Estimated by a model fitted to DFT

| crystal | functional | remark | result |
|---|---|---|---|
| Ta(110) [Im-3m]/CdGeAs2(110) [I-42d] junction | estimated r2SCAN+rVV10 | this method failed a lab check: work of separation | work of interfacial separation 2.98 J/m^2 |
| interface between CuZn(110) and NaTaO3(010) (orthorhombic perovskite structure) | estimated r2SCAN+rVV10 | this method failed a lab check: a work of adhesion's change between two substrates | work of separation (WoS) 0.62 J/m^2 |